melt-quenched amorphous Fe67Hf13Cu6B14
functional: ML-r2SCAN
remark: a learned potential made the glass
energy of formation from the elements: 0.02 eV per atom

glassy Al0.59La0.41O0.644N0.571
functional: ML-r2SCAN+rVV10
remark: a learned potential made the glass
energy of formation from the elements: -2.46 eV per atom